Approximate values: calculated results with some random noise added.

Approximate r2SCAN meta-GGA | As_Ge or As_Si at the Si₀.₅Ge₀.₅/Ge(001) heterointerface (1.55×10¹⁴ cm⁻²) (remark: the alloy is an ordered stand-in) | energy relative to the main interface site (in place of Si, in the interior of Si0.5Ge0.5) | -0.03 eV
The value we adopt for the approximate HSE06 hybrid DFT transition level below conduction band (+1/0) of a pair made of Pt at a substitutional site and Sn at a substitutional site in diamond cubic silicon (Fd-3m, no. 227) is 0.19 eV.
According to approximate HSE06 hybrid DFT, the transition level below conduction band (0/-1) for a pair made of a C-on-O substitution and a Cl-on-O substitution in α-alumina (R-3c, no. 167) (remark: C_O–Cl_O(-1) has rearranged away from the named sites) equals about 3.9 eV.
Based on approximate r2SCAN meta-GGA, the migration barrier (in all three dimensions) for diffusion of interstitial As in zincblende indium phosphide (q=+1) (remark: The lowest form's or the saddle's largest moves, in the smaller cell and then in HSE06, add up to over 0.8 Å, so HSE06's value is less sure) is estimated at about 0.24 eV.
Entry for S on O's site next to Si on Ga's site in beta-Ga2O3 (C2/m): approximate r2SCAN meta-GGA metastable transition level above valence band (+4/+3) = about -0.3 eV.
Based on approximate r2SCAN meta-GGA, the lowest energy found relative to the nearest pair (charge 0, 4.16 Å apart) for a pair made of a F-on-O substitution and a N-on-O substitution in zircon-type ZrSiO₄ is estimated at about 0.6 eV.
Within the approximate r2SCAN meta-GGA approximation, the upper bound on the migration barrier (within the (1 0 0) plane) for S migration by the interstitial mechanism in Si2N2O (Cmc21, orthorhombic, charge -2) takes the value about 3.71 eV.
In the case of MgS0.1875Se0.5Te0.3125/ZnTe on GaSb(110), the hole barrier from the first layer into the second from approximate HSE06 with spin–orbit coupling is about -1.05 eV.
Next is ZnO(000-1) contacted by RhBi (remark: this method failed its lab check), where approximate r2SCAN with HSE06 band edges puts the hole barrier at 1.37 eV.
